A fitted model's guesses for real and hypothetical materials (not simulated directly)

With ML-r²SCAN, we obtain for Rh-doped Pd at 600 K a ΔG_seg at grain boundaries of -0.11 eV. With an ML model of the study of adsorption in HSE06+D4 (starting from r²SCAN's structures), we obtain for the (130) surface of BiMoO4 (space group Cmcm) a HSE06+D4 adsorption energy of hydrogen of -0.42 eV. With ML-r²SCAN, we obtain for Cu2Ba2Se2O9 (space group P1) an electron effective mass of 1.14 m₀. Calculations on Pb3O6S(111) surface (space group Cmcm) with ML-r²SCAN yield a r²SCAN ΔE_ads(N) of 2.72 eV. Calculations on La0.7Sc0.3O1.5 deposited on GaN with ML-r²SCAN with hybrid band edges (remark: a learned potential made the glass; this method failed a lab check) yield a CBO (barrier for electrons) of 1.74 eV. Calculations on a neutral N vacancy in Sr2Ho2BN5 (space group C2/m) (N-rich) with ML-r²SCAN yield an E_f of 0.40 eV. With ML-r²SCAN, we obtain for Ag3PdBa6 (space group P2_1/c) a formation enthalpy of -0.26 eV per atom. Calculations on Zn_Ga in Ga4ZnS7 (space group C2) with ML-DD-RSH-CAM (remark: further charges may be stable) yield an acceptor ionization energy (0/-) of 0.87 eV. Calculations on Hf3MgS4 (space group R-3m) with ML-r²SCAN, quasi-harmonic to first order yield a mean linear thermal expansion coefficient at room temperature from r2SCAN of 12.0 ppm/K. Calculations on HfN(10-10) surface (space group P-62m) with ML-GGA-PBEsol yield a γ_surf of 2.60 J m-2. With ML-r²SCAN with HSE06 band edges, we obtain for Sn on As's site in Be2Si2AsP3 (space group C2) (remark: further charges may be stable) an acceptor ionization energy (0/-) of 0.81 eV. Calculations on Al9Pd3Ca2(11-21) surface (space group P-6) with ML-RPBE yield a RPBE ΔE_ads(*H) of -0.35 eV. Calculations on Ga3Al21Mg4Ge4 (space group P4/mmm) with ML-r²SCAN yield a shear modulus μ of 26.4 GPa. With ML-r²SCAN and r²SCAN+rVV10, we obtain for Li3Al3Sn4Ge2P12 (space group C2/m) an optical dielectric constant of 9.1. With ML-r²SCAN with HSE06's shift, we obtain for amorphous Nb2O5–SiO2 (81.8 mol% Nb2O5, 18.2 mol% SiO2) (remark: a learned potential made the glass; this method failed a lab check) an estimated optical gap E_opt from Tauc extrapolation of 4.20 eV. With ML-r²SCAN, we obtain for Ti2Al10O19(010) surface (space group Cmc2_1) (from the bulk band edges) an ionization energy of 8.26 eV. With ML-r²SCAN+rVV10, we obtain for As and Sb on each other's sites in Al2SbAs (space group I-42d) (charge: 0) an antisite pair formation energy (nearby sites) of 0.01 eV. With ML-HSE06, we obtain for SrBaP2O8 (space group R-3) an estimated energy band gap of 4.38 eV. Calculations on Rb5Ag3B6Te13 (space group Pmn21) with ML-r²SCAN+rVV10 yield a formation enthalpy of -0.35 eV per atom. Calculations on Cd8AgLa2 (space group P4/mmm) with ML-r²SCAN yield a bulk elastic modulus of 56 GPa. With ML-r²SCAN, we obtain for a film of Cu3Se2 on Si(100), with Zr segregation an interfacial energy of 0.20 J m-2. With ML-r²SCAN, we obtain for MnCaLi2P2(001) surface (space group C2) an ionization energy of 2.85 eV. With ML-r²SCAN with HSE06 band edges, we obtain for Al_Hf in TiHf3O8 (space group I-42m) (remark: further charges may be stable) an acceptor ionization energy (0/-) of 0.93 eV. Calculations on MoPt3Hf2B12(10-16) surface (space group P6/mmm) with ML-r²SCAN yield an electron work function of 4.70 eV. With ML-r²SCAN+rVV10, we obtain for Sn5Ru6Dy3 (space group Immm) a shear modulus μ of 66 GPa. Calculations on Bi on Se's site in LaBi3Se6 (space group P21/m) with ML-DD-RSH-CAM (remark: further charges may be stable) yield an acceptor ionization energy (0/-) of 0.34 eV. With ML-GGA-PBEsol, we obtain for SrBa2SbO6(100) surface (space group Fm-3m) an electron work function of 4.57 eV. With an ML model of a dielectric-dependent hybrid with spin–orbit coupling, we obtain for the BaTiO3–LaScO3 heterointerface, strained to KTaO3 (001) (remark: this method failed a lab check) a conduction band offset Ec(LaScO3) − Ec(BaTiO3) of 2.82 eV. Calculations on Fm-3m Ca(110) on Fd-3m PrMg2(110) with ML-r²SCAN+rVV10 (remark: this method failed a lab check) yield a work of separation W_sep of 1.43 J m-2. With ML-r²SCAN+rVV10, we obtain for orthorhombic PbCl2(101) on top of chalcopyrite MgGeAs2(110) (remark: this method failed a lab check) a work of separation W_sep of 0.61 J m-2. Calculations on the (001) surface of BaRuSe4 (space group P21/c) (from the bulk band edges) with ML-HSE06 yield an ionization energy of 4.83 eV. Calculations on non-crystalline La16.2Si16.6Ta4.1O54.3N8.8 with ML-HSE06 (remark: a learned potential made the glass) yield an estimated bandgap with tail states of 4.58 eV.